Estimated by a model fitted to DFT

- P6/mmm NbB2(11-20) on Pcca BiGaO3(010): ML-r2SCAN+rVV10 (remark: this method failed a lab check: work of separation) interface separation energy 0.82 J m-2
- Pm-3m Cu3Au(111) on F-43m CdTe(111)B: ML-r2SCAN+rVV10 (remark: this method failed a lab check: work of separation) interface separation energy 1.19 J m-2
- R-3m PtCoO2(0001) on Cmcm BaPd(010): ML-r2SCAN+rVV10 interface separation energy 3.26 J m-2
- cubic CuAu3 (100) grown on titanium disilicide (010) [Cmcm]: ML-r2SCAN+rVV10 interface separation energy 3.12 J m-2
- hexagonal Hf5Al3N (10-11) grown on rhombohedral RbLuSe2 (10-14): ML-r2SCAN+rVV10 (remark: this method failed a lab check: work of separation) interface separation energy 1.18 J m-2
- cubic cesium (110) grown on cubic ScPd3 (100): ML-r2SCAN+rVV10 interface separation energy 1.25 J m-2
- orthorhombic scandium monogermanide (010) grown on hexagonal AuSn (10-10): ML-r2SCAN+rVV10 interface separation energy 1.49 J m-2
- rhombohedral Bi4Te3 (10-11) grown on trigonal Hf2N2S (01-11): ML-r2SCAN+rVV10 interface separation energy 0.46 J m-2
- hexagonal zirconium diboride (10-11) grown on trigonal hafnium disulfide (0001): ML-r2SCAN+rVV10 (remark: this method failed a lab check: work of separation) interface separation energy 0.79 J m-2
- I41md TaAs(101) on I41md TaP(101): ML-r2SCAN+rVV10 interface separation energy 3.75 J m-2
- hexagonal tantalum diboride (0001) grown on cubic ScNiBi (110): ML-r2SCAN+rVV10 (remark: this method failed a lab check: work of separation) interface separation energy 3.31 J m-2
- hexagonal aluminum diboride (10-11) grown on tetragonal barium hydride chloride (001): ML-r2SCAN+rVV10 (remark: this method failed a lab check: work of separation) interface separation energy 0.41 J m-2
- tetragonal indium (101) grown on trigonal platinum ditelluride (0001): ML-r2SCAN+rVV10 interface separation energy 0.63 J m-2
- cubic aluminum (111) grown on orthorhombic platinum silicide (100): ML-r2SCAN+rVV10 interface separation energy 2.4 J m-2
- cubic copper (111) grown on cubic LaNi2 (110): ML-r2SCAN+rVV10 interface separation energy 3.01 J m-2
- trigonal platinum diselenide (0001) grown on cubic platinum (111): ML-r2SCAN+rVV10 interface separation energy 1.59 J m-2
- orthorhombic yttrium monosilicide (001) grown on orthorhombic TaNi3 (010): ML-r2SCAN+rVV10 interface separation energy 3.59 J m-2
- Fm-3m DyH2(111) on Pm-3m ScPt3(111): ML-r2SCAN+rVV10 interface separation energy 2.98 J m-2
- hexagonal nickel arsenide (10-11) grown on monoclinic Nb6C5 (11-1): ML-r2SCAN+rVV10 interface separation energy 3.39 J m-2
- monoclinic Ir4Si5 (001) grown on monoclinic lanthanum niobate (010): ML-r2SCAN+rVV10 (remark: this method failed a lab check: work of separation) interface separation energy 1.41 J m-2
- orthorhombic indium monosulfide (101) grown on cubic zinc gallate (111): ML-r2SCAN+rVV10 interface separation energy 2.11 J m-2
- C2/m Ni3Sn4(100) on I41md NbAs(101): ML-r2SCAN+rVV10 interface separation energy 2.44 J m-2
- Fm-3m Rh(111) on Fd-3m YPt2(100): ML-r2SCAN+rVV10 interface separation energy 3.65 J m-2
- orthorhombic chromium monoboride (010) grown on hexagonal titanium (10-10): ML-r2SCAN+rVV10 interface separation energy 5.65 J m-2
- cubic platinum (100) grown on orthorhombic nickel monoboride (111): ML-r2SCAN+rVV10 interface separation energy 4.33 J m-2
- cubic NdCd (110) grown on cubic cobalt disilicide (110): ML-r2SCAN+rVV10 interface separation energy 3.12 J m-2
- K-ended potassium magnesium fluoride (001) with an aluminum (001) overlayer: ML-r2SCAN+rVV10 (remark: this method failed a lab check: a work of adhesion's change between two substrates) work of interfacial separation per unit area 0.25 J m-2
- cubic TiTc (100) grown on tetragonal dimolybdenum nitride (001): ML-r2SCAN+rVV10 interface separation energy 6.18 J m-2
- cubic TbHg (100) grown on hexagonal niobium diboride (10-11): ML-r2SCAN+rVV10 interface separation energy 2.95 J m-2
- hexagonal palladium monotelluride (0001) grown on orthorhombic tungsten ditelluride (001): ML-r2SCAN+rVV10 interface separation energy 0.88 J m-2
- orthorhombic tantalum monoboride (010) grown on monoclinic gadolinium niobate (110): ML-r2SCAN+rVV10 (remark: this method failed a lab check: work of separation) interface separation energy 2.01 J m-2
- rhombohedral barium hexafluorotitanate (10-10) grown on cubic magnesium scandium sulfide (100): ML-r2SCAN+rVV10 interface separation energy 0.74 J m-2